A fitted model's guesses for materials that may not exist (not calculations).

[ML-r²SCAN] monoclinic Sc₂Pd₂Ga (No. 15): colour CIELAB (L*) = 76.4
[ML-r2SCAN+U and HSE06] triclinic Li₇Mn₅O₁₂ (No. 2): strongest infrared line = 458 cm-1
[ML-r2SCAN shifted to the HSE06 gap + SOC] triclinic AcMgScTe₄ (No. 2): onset of direct absorption at 1 per μm = 1.77 eV
[ML-HSE] monoclinic CsFrF₃ (No. 12): predicted band gap with spin-orbit coupling = 3.65 eV
[ML-r²SCAN] monoclinic Cu₁₀Hg₃Cd₂Ge₅S₂₀ (No. 5): magnetic moment = 0.000 μB per atom
[ML-r²SCAN] hexagonal Rb₆CoS₄ (No. 186): vibrational free energy (100 K) = 14.3 meV/atom
[ML-r2SCAN+U shifted to the HSE06 gap] monoclinic Cu₂Co₂Ge₄O₁₃ (No. 11): predicted onset above band gap = 0.065 eV
[ML-r2SCAN+rVV10] Cmcm YSi(010) on Pnma Ni2Ge(100): contact potential = -2.22 eV
[ML-r2SCAN+rVV10] monoclinic C₄H₄FN₃O (No. 14): cohesive energy = 4.88 eV/atom
[ML-r2SCAN + SOC] trigonal LiAcZn₂H₈ (No. 147): r2SCAN gap with the coupling = 3.78 eV
[ML-r²SCAN] monoclinic La₃Sn₂N₂ (No. 11): width of hyperbolic range = 0.534 eV
[ML-r2SCAN+rVV10 and r2SCAN] Zn2HgCrO6 (P-1): hole Frohlich coupling = 4.1
[ML-r²SCAN] orthorhombic Ba₈Se₇S (No. 66): cohesive energy = 4.68 eV/atom
[ML-HSE] orthorhombic MnAlSnO₅ (No. 36): magnetisation = 0.000 T
[ML-r²SCAN] orthorhombic YRhAl (No. 62): reflectance (650 nm) = 54.9 %
[ML-r²SCAN] triclinic Mn₂SnGe (No. 1): magnetisation = 0.027 T